# Predictions of a model fitted to DFT for possibly hypothetical materials (not first-principles results)

The fluorine self-interstitial (F_i) in Ag1 Bi1 F4 (I41/amd, #141) was studied in ML-HSE06 (remark: further charges may be stable), where its (+/0) thermodynamic transition level above the valence band edge equals 0.38 eV.
In1 Nb2(223) surface (Cmmm, #65) was studied in ML-r2SCAN+rVV10, where its work function equals 4.30 eV.
A substitutional nitrogen impurity at the selenium site (NSe) in As2 Cs1 Se3 (Pnma, #62) was studied in ML-r2SCAN+rVV10 with HSE06 band edges (remark: further charges may be stable), where its acceptor ionization energy (0/-) equals 0.63 eV.
Within ML-r2SCAN+D3, amorphous Ge16As55S29 (remark: a learned potential made the glass) is found to have an estimated bandgap energy with band tails omitted of 1.50 eV.
F8 Np1 Pd1 Sr1 (P1, #1) was studied in ML-HSE06, where its estimated VBM–CBM gap equals 2.96 eV.
Within an ML model of a dielectric-dependent hybrid + spin-orbit coupling, LaScO3/KTaO3 on SrHf0.75Ti0.25O3(001) (remark: this method failed a lab check) is found to have an Ev(first layer) - Ev(second layer) of -0.05 eV.
cubic Si(100)/cubic CdS(111)A, fit 2 was studied in ML-r2SCAN+rVV10 (remark: this method failed a lab check), where its work of separation per unit area equals 1.62 J/m².
Within ML-r2SCAN+rVV10 with HSE06 band edges, F-43m BeTe(110) on Pnma Sb2S3(100), fit 2 is found to have an Ev(film) - Ev(substrate) of 0.97 eV.
Within ML-r2SCAN+rVV10, Ni(111) on Re-ended ReB2(0001) (rhenium diboride structure) (remark: this method failed a lab check) is found to have an interface separation energy of 5.14 J/m².
Pm-3m HfRu(100) on Pm-3m CsAu(110) was studied in ML-r2SCAN+rVV10 with HSE06 band edges (remark: this method failed a lab check), where its barrier height ΦBn equals -0.02 eV.
Within ML-r²SCAN, largely disordered HfPb on amorphous HfO2 with 7 O/nm² between them (remark: a learned potential made the glass) is found to have an unrelaxed work of adhesion of 3.80 J/m².
S vacancy in Sr2Zn2O2SeS (P3m1) was studied in ML-DD-RSH-CAM (remark: further charges may be stable), where its acceptor ionization energy (0/-) equals 3.64 eV.
Ca6 Mg1 Zn2 (Immm, #71) was studied in ML-r²SCAN, where its shear modulus μ equals 11.8 GPa.
the CoAl(110)/Ti-terminated Ti2SC(0001) interface was studied in ML-r2SCAN+rVV10 (remark: this method failed a lab check), where its interface separation energy equals 4.49 J/m².
Within ML-r²SCAN, Ag2 P1 Rb1 S3 Se1(010) surface (Cm, #8) is found to have an E_vac − E_VBM of 5.13 eV.
Within ML-r²SCAN, Ag1 Au1 Sc1 Y1 (F-43m, #216) is found to have a shear modulus μ of 30.0 GPa.
Ba1 O16 Ta6 (Cm, #8) was studied in ML-r²SCAN, where its estimated VBM–CBM gap equals 3.43 eV.
A substitutional chromium impurity at the silicon site (CrSi) in Cu2 Mg1 S1 Si1 Te3 (Cm, #8) was studied in ML-r2SCAN+rVV10 with HSE06 band edges (remark: further charges may be stable), where its acceptor ionization energy (0/-) equals 0.83 eV.
Within ML-r2SCAN+rVV10, amorphous Ge47Si28Se25 (remark: a learned potential made the glass) is found to have a ρ of 4.32 g/cc.
Within ML-r²SCAN, In58Mg23Zr19 glass (remark: a learned potential made the glass) is found to have a formation energy of -0.05 eV per atom.
In5 Rh1 Yb1(110) surface (P4/mmm, #123) was studied in ML-RPBE, where its RPBE-calculated oxygen adsorption energy ΔE_O* equals -0.53 eV.
Cmcm HfGe2(021) on C2/m Ga2O3(100) was studied in ML-r2SCAN+rVV10 (remark: this method failed a lab check), where its work of separation per unit area equals 0.60 J/m².
Within ML-r2SCAN+rVV10, P16 Pb8 Sn7 Ta1 (Cm, #8) is found to have an estimated VBM–CBM gap of 0.00 eV.
A dilute Rh impurity in type-VIII clathrate Sn was studied in ML-r²SCAN, where its enthalpy of solution from the pure element equals 0.33 eV.